{"compound": "monolayer TiS3 on Ni(100)", "method": "ML-r²SCAN+rVV10", "rigid work of separation [J m-2]": 3.44}
{"compound": "monolayer WSSe (S side down)/Al(110) interface", "method": "ML-r²SCAN+rVV10", "rigid work of separation [J m-2]": 0.59}
{"compound": "monolayer h-BN/NbS₂ interface", "method": "ML-r²SCAN+rVV10", "rigid work of separation [J m-2]": 0.29}
{"compound": "monolayer GaS on Mo(111)", "method": "ML-r²SCAN+rVV10", "rigid work of separation [J m-2]": 2.59}
{"compound": "monolayer ZrS₂/AuAl₂(111) interface", "method": "ML-r²SCAN+rVV10", "rigid work of separation [J m-2]": 1.03}
{"compound": "monolayer WSSe (S side down)/Pd(111) interface", "method": "ML-r²SCAN+rVV10", "rigid work of separation [J m-2]": 1.32}
{"compound": "monolayer arsenene/Ir(110) interface", "method": "ML-r²SCAN+rVV10", "rigid work of separation [J m-2]": 3.41}
{"compound": "monolayer PtS₂/CuZn(110) interface", "method": "ML-r²SCAN+rVV10", "rigid work of separation [J m-2]": 0.99}
{"compound": "monolayer WS₂/AuIn₂(111) interface", "method": "ML-r²SCAN+rVV10", "rigid work of separation [J m-2]": 0.40}
{"compound": "monolayer HfSe₂/NbN(100) interface", "method": "ML-r²SCAN+rVV10", "rigid work of separation [J m-2]": 1.27}
{"compound": "monolayer phosphorene/Ru(10-10) interface", "method": "ML-r²SCAN+rVV10", "rigid work of separation [J m-2]": 5.21}
{"compound": "monolayer GeS/Pb(100) interface", "method": "ML-r²SCAN+rVV10", "rigid work of separation [J m-2]": 0.42}
{"compound": "monolayer antimonene/Ir(111) interface", "method": "ML-r²SCAN+rVV10", "rigid work of separation [J m-2]": 1.92}
{"compound": "monolayer α-In₂Se₃ (tetrahedral In down)/W(110) interface", "method": "ML-r²SCAN+rVV10", "rigid work of separation [J m-2]": 5.14}
{"compound": "monolayer BiOCl on graphite", "method": "ML-r²SCAN+rVV10", "rigid work of separation [J m-2]": 0.25}
{"compound": "monolayer WSi₂N₄/Co(0001) interface", "method": "ML-r²SCAN+rVV10", "rigid work of separation [J m-2]": 0.47}
{"compound": "monolayer h-BN on Ti2CCl2", "method": "ML-r²SCAN+rVV10", "rigid work of separation [J m-2]": 0.26}
{"compound": "monolayer MoTe₂/1T-TaS₂ interface", "method": "ML-r²SCAN+rVV10", "rigid work of separation [J m-2]": 0.34}
{"compound": "monolayer HfS₂/NiSi₂(111) interface", "method": "ML-r²SCAN+rVV10", "rigid work of separation [J m-2]": 0.51}
{"compound": "monolayer ZrS3 on WSi2(110)", "method": "ML-r²SCAN+rVV10", "rigid work of separation [J m-2]": 1.77}
{"compound": "monolayer WSSe (S side down) on Y(10-10)", "method": "ML-r²SCAN+rVV10", "rigid work of separation [J m-2]": 2.60}
{"compound": "monolayer SnS₂/Y(0001) interface", "method": "ML-r²SCAN+rVV10", "rigid work of separation [J m-2]": 8.66}
{"compound": "monolayer MoSi2N4 on Tl(0001)", "method": "ML-r²SCAN+rVV10", "rigid work of separation [J m-2]": 0.33}
{"compound": "monolayer SnS/ZrC(100) interface", "method": "ML-r²SCAN+rVV10", "rigid work of separation [J m-2]": 0.91}
{"compound": "monolayer MoSi₂N₄/Sc(10-10) interface", "method": "ML-r²SCAN+rVV10", "rigid work of separation [J m-2]": 0.48}
{"compound": "monolayer PtS₂/VTe₂ interface", "method": "ML-r²SCAN+rVV10", "rigid work of separation [J m-2]": 0.29}
{"compound": "monolayer MoSi₂N₄/NbN(100) interface", "method": "ML-r²SCAN+rVV10", "rigid work of separation [J m-2]": 0.66}
{"compound": "monolayer PdSe₂/NbN(100) interface", "method": "ML-r²SCAN+rVV10", "rigid work of separation [J m-2]": 2.61}
{"compound": "monolayer ZrSe₃/Cu(111) interface", "method": "ML-r²SCAN+rVV10", "rigid work of separation [J m-2]": 1.52}
{"compound": "monolayer BiOCl/Sn(101) interface", "method": "ML-r²SCAN+rVV10", "rigid work of separation [J m-2]": 0.25}
{"compound": "monolayer SnSe₂/Nb₂CS₂ interface", "method": "ML-r²SCAN+rVV10", "rigid work of separation [J m-2]": 0.26}
{"compound": "monolayer ZrS₃/Sb(01-12) interface", "method": "ML-r²SCAN+rVV10", "rigid work of separation [J m-2]": 0.34}